Calculated results with some random noise added

Crystal	Symmetry	Case	Method	Remark	Result
monoclinic HfO2	P21/c	C on O's site next to N on O's site	approximate HSE06	a level of C_O–N_O may be missing	binding energy (positive if they attract) (C_O(-2) + N_O(-1) → C_O–N_O(-3)) -0.02 eV
4H-SiC	P6<sub>3</sub>mc	substitutional phosphorus impurity at the carbon site neighboring nitrogen at an interstitial site (P<sub>C</sub>–N<sub>i</sub>)	approximate HSE06	N_i can rearrange into a lower defect	binding energy (positive if they attract) (P_C(+1) + N_i(+1) → P_C–N_i(+2)) -0.58 eV
InGaZnO4	P2/m	Ta migration by the interstitial mechanism, ordered crystalline, charge +5	approximate HSE06	The r2SCAN search in the smaller supercell gave a path whose top lies 0.4 eV above this path's highest saddle in that same cell; In r2SCAN a form with the displaced host atom further from the guest, or the host further rearranged, lies up to 1.2 eV below the lowest compact form	migration barrier (along [0 1 0]) 1.72 eV
alpha-quartz SiO2	P3221	C on O's site next to P on Si's site	approximate HSE06	C_O–P_Si(-1) is lower with its parts further apart	transition level above valence band (0/-1) 5.06 eV
InP	-	phosphorus antisite on the indium site neighboring a substitutional zinc impurity at the indium site (P<sub>In</sub>–Zn<sub>In</sub>)	approximate HSE06	-	binding energy (positive if they attract) (P_In(0) + Zn_In(-1) → P_In–Zn_In(-1)) 0.01 eV
corundum (Al<sub>2</sub>O<sub>3</sub>)	-	substitutional calcium impurity at the aluminum site neighboring an aluminum vacancy (Ca<sub>Al</sub>–V<sub>Al</sub>)	approximate HSE06	Ca_Al–v_Al(-4) may not be converged; Ca_Al–v_Al can rearrange into a lower defect	transition level above valence band (-3/-4) 3.05 eV
Si	-	antimony on a lattice site neighboring tin on a lattice site (Sb<sub>Si</sub>–Sn<sub>Si</sub>)	approximate HSE06	-	binding energy (positive if they attract) (between neutral defects) 0.14 eV
tetragonal SnO<sub>2</sub>	P4<sub>2</sub>/mnm	migration of the Hf<sub>Sn</sub>–V<sub>Sn</sub> pair, rutile, -4 charge state	approximate r²SCAN	r2SCAN's barrier changed by -0.36 eV from the smaller supercell to the larger, so it may not be converged in the cell's size	migration barrier (along [0 0 1]) 3.54 eV
monoclinic ZrO<sub>2</sub>	-	substitutional aluminum impurity at the zirconium site neighboring a substitutional aluminum impurity at the zirconium site (Al<sub>Zr</sub>–Al<sub>Zr</sub>)	approximate HSE06	the host may rearrange around Al_Zr–Al_Zr(+1); a lower state of Al_Zr–Al_Zr(+1) may be missing	transition level above valence band (+1/0) 1.01 eV
AlN	-	substitutional yttrium impurity at the aluminum site neighboring a substitutional zinc impurity at the aluminum site (Y<sub>Al</sub>–Zn<sub>Al</sub>)	approximate HSE06	-	binding energy (positive if they attract) (between neutral defects) -0.17 eV
cubic Cu<sub>2</sub>O	Pn-3m	copper vacancy neighboring hydrogen at an interstitial site (V<sub>Cu</sub>–H<sub>i</sub>)	approximate HSE06	the host may rearrange around v_Cu(0)	binding energy (positive if they attract) (between neutral defects) 3.5 eV
GaN	-	substitutional cadmium impurity at the gallium site neighboring beryllium at an interstitial site (Cd<sub>Ga</sub>–Be<sub>i</sub>)	approximate HSE06	-	binding energy (positive if they attract) (Fermi level at the valence band's top) 0.83 eV